{"formula": "ZnF2(110)–TiAl(101) interface", "xc": "ML-r2SCAN+rVV10", "remark": "this method failed a lab check", "work of separation [J/m^2]": 1.19}
{"formula": "B-terminated MoB2(0001)–CoAl(110) interface", "xc": "ML-r2SCAN+rVV10", "remark": "this method failed a lab check", "work of separation [J/m^2]": 3.86}
{"formula": "Ta3N5(011)–RuAl(110) interface", "xc": "ML-r2SCAN+rVV10", "remark": "this method failed a lab check", "work of separation [J/m^2]": 2.01}
{"formula": "ReB2(10−10)–Na(110) interface", "xc": "ML-r2SCAN+rVV10", "remark": "this method failed a lab check", "work of separation [J/m^2]": 1.74}
{"formula": "Mo2C(101)–Ga(010) interface", "xc": "ML-r2SCAN+rVV10", "remark": "this method failed a lab check", "work of separation [J/m^2]": 2.98}
{"formula": "SnO2(101)–Pd(111) interface", "xc": "ML-r2SCAN+rVV10", "remark": "this method failed a lab check", "work of separation [J/m^2]": 1.81}
{"formula": "LaGaO3(100)–Cd(0001) interface", "xc": "ML-r2SCAN+rVV10", "remark": "this method failed a lab check", "work of separation [J/m^2]": 0.67}
{"formula": "CaO(001)–Tl(0001) interface", "xc": "ML-r2SCAN+rVV10", "remark": "this method failed a lab check", "work of separation [J/m^2]": 0.51}
{"formula": "Ni(001) on HfN(110) (rock salt structure)", "xc": "ML-r2SCAN+rVV10", "remark": "this method failed a lab check", "work of separation [J/m^2]": 4.00}
{"formula": "baddeleyite-type HfO2(111)–Fe(110) interface", "xc": "ML-r2SCAN+rVV10", "remark": "this method failed a lab check", "work of separation [J/m^2]": 1.68}
{"formula": "WO3(001)–TiAl(101) interface", "xc": "ML-r2SCAN+rVV10", "remark": "this method failed a lab check", "work of separation [J/m^2]": 2.30}
{"formula": "NbB(111)–Ga(010) interface", "xc": "ML-r2SCAN+rVV10", "remark": "this method failed a lab check", "work of separation [J/m^2]": 2.85}
{"formula": "Sb2O3(100)–TiN(001) interface", "xc": "ML-r2SCAN+rVV10", "remark": "this method failed a lab check", "work of separation [J/m^2]": 0.34}
{"formula": "Fe(110) on Ta2C(01−11) (anti-CdI2 structure)", "xc": "ML-r2SCAN+rVV10", "remark": "this method failed a lab check", "work of separation [J/m^2]": 4.21}
{"formula": "Pd(111) on MoB2(01−12) (rhombohedral MoB2 structure)", "xc": "ML-r2SCAN+rVV10", "remark": "this method failed a lab check", "work of separation [J/m^2]": 3.98}
{"formula": "Na2O(111)–Au(001) interface", "xc": "ML-r2SCAN+rVV10", "remark": "this method failed a lab check", "work of separation [J/m^2]": 0.69}